{"compound": "Te solute in Cu at 500 K", "method": "ML-r2SCAN meta-GGA", "free energy of segregation to grain boundaries [eV]": -0.96}
{"compound": "hexagonal MnLiP", "space_group": "P6_3mc", "method": "ML-HSE06 hybrid DFT", "electronic permittivity": 8.6}
{"compound": "monoclinic trititanium pentoxide (Ti3O5)", "space_group": "C2/c", "method": "ML-r2SCAN meta-GGA", "phonon-limited resistivity at 300 K [μΩ cm]": 78}
{"compound": "HfO2 with a Ru3Si overlayer", "method": "ML-r2SCAN meta-GGA", "remark": "a learned potential made the glass", "unrelaxed work of separation [J/m²]": 1.83}
{"compound": "Ni58B8Mo20Zr14 metallic glass", "method": "ML-r2SCAN meta-GGA", "remark": "a learned potential made the glass", "formation energy [eV/atom]": -0.11}
{"compound": "monoclinic UCu2Ba2O5", "space_group": "C2/c", "method": "ML-r2SCAN and HSE06", "electronic permittivity": 4.64}
{"compound": "H-doped hcp-Co at 400 K", "method": "ML-r2SCAN meta-GGA", "free energy of segregation to grain boundaries [eV]": -0.20}
{"compound": "NbSe2/1L MoTe2 junction", "method": "ML-r2SCAN+rVV10", "unrelaxed work of separation [J/m²]": 0.35}
{"compound": "Mo3N2H", "space_group": "P63/mmc", "method": "ML-r2SCAN meta-GGA", "bulk modulus [GPa]": 340}
{"compound": "triclinic SnCs4O4", "space_group": "P-1", "system": "Cs self-interstitial", "method": "ML-r2SCAN with HSE06 band edges", "remark": "further charges may be stable", "transition level above valence band (+1/0) [eV]": 3.67}
{"compound": "tetragonal Re3Ti", "space_group": "P4/mmm", "method": "ML-r2SCAN meta-GGA", "phonon-limited resistivity at 300 K [μΩ cm]": 9.7}
{"compound": "TaRh3 on InAs(001)", "method": "ML-r2SCAN meta-GGA", "interface energy [J/m²]": 0.90}
{"compound": "amorphous Zr0.7Si0.3O1.22N0.52 on Ge", "method": "ML-r2SCAN with hybrid band edges", "remark": "a learned potential made the glass; this method failed a lab check", "electron barrier [eV]": 1.85}
{"compound": "orthorhombic ZnCaBaS3", "space_group": "Cmcm", "system": "(131) face", "method": "ML-r2SCAN+rVV10", "ionization energy [eV]": 4.89}
{"compound": "In", "space_group": "I4/mmm", "system": "dilute Ge solute", "method": "ML-r2SCAN meta-GGA", "heat of solution from its element [eV]": 0.75}
{"compound": "hexagonal BeCo3B5", "space_group": "P-62m", "method": "ML-DFT (PBEsol)", "phonon-limited resistivity at 300 K [μΩ cm]": 21.5}